Estimated by a model fitted to DFT

Q: What does ML-predicted r²SCAN+rVV10 give for Im-3m V(100) on P4/nmm BiOBr(001) (remark: this method failed a lab check: work of separation)?
A: The separation work is 0.6 J/m2.

Q: What does ML-predicted r²SCAN+rVV10 give for orthorhombic YGe (001) deposited on hexagonal Sr (0001)?
A: The separation work is 1.3 J/m2.

Task: estimate the ML-predicted r²SCAN+rVV10 result for cubic LaPb3 (111) deposited on rhombohedral CaSnF6 (01-12) (remark: this method failed a lab check: work of separation).
Answer: separation work 0.6 J/m2

Task: estimate the ML-predicted r²SCAN+rVV10 result for trigonal Co2AlSi2 (0001) deposited on orthorhombic CuSe2 (010).
Answer: separation work 1.1 J/m2

Task: estimate the ML-predicted r²SCAN+rVV10 result for tetragonal TiSb2 (110) deposited on α-GaF3 (0001) (remark: this method failed a lab check: work of separation).
Answer: separation work 1.3 J/m2

Q: What does ML-predicted r²SCAN+rVV10 give for Al(001) on Ti5Si3(10−10) (Mn5Si3 structure) (remark: this method has passed no lab check, and failed one on pairs that react)?
A: The ideal work of separation (W_sep) is 2.8 J/m2.

Q: What does ML-predicted r²SCAN+rVV10 give for zinc-blende AgI (110) deposited on cubic GaP (110)?
A: The separation work is 0.6 J/m2.

Q: What does ML-predicted r²SCAN+rVV10 give for TaN (11-20) (P-62m) deposited on tetragonal SrS2 (112) (remark: this method failed a lab check: work of separation)?
A: The separation work is 1 J/m2.

Task: estimate the ML-predicted r²SCAN+rVV10 result for tetragonal CuAu (101) deposited on orthorhombic Te2SO7 (010) (remark: this method failed a lab check: work of separation).
Answer: separation work 0.4 J/m2

Q: What does ML-predicted r²SCAN+rVV10 give for monoclinic ZrTe3 (001) deposited on defect chalcopyrite ZnIn2Te4 (100) (remark: this method failed a lab check: work of separation)?
A: The separation work is 0.2 J/m2.

Task: estimate the ML-predicted r²SCAN+rVV10 result for Pm-3m SrMg(100) on Fm-3m SrCl2(111) (remark: this method failed a lab check: work of separation).
Answer: separation work 0.3 J/m2

Task: estimate the ML-predicted r²SCAN+rVV10 result for cubic Nb3Al2C (110) deposited on cubic BeSe (110) (remark: this method failed a lab check: work of separation).
Answer: separation work 1.3 J/m2

Task: estimate the ML-predicted r²SCAN+rVV10 result for hexagonal Hf2S (10-12) deposited on tetragonal CaO2 (001) (remark: this method failed a lab check: work of separation).
Answer: separation work 7.2 J/m2

Task: estimate the ML-predicted r²SCAN+rVV10 result for La (001)/rock salt-type NbN (110) (remark: this method has passed no lab check, and failed one on pairs that react).
Answer: ideal work of separation (W_sep) 3.1 J/m2

Q: What does ML-predicted r²SCAN+rVV10 give for cubic ZnS (110) deposited on tetragonal CuBSe2 (101)?
A: The separation work is 0.5 J/m2.

Task: estimate the ML-predicted r²SCAN+rVV10 result for tetragonal MoSi2 (001) deposited on cubic InAs (100) (remark: this method failed a lab check: work of separation).
Answer: separation work 1.7 J/m2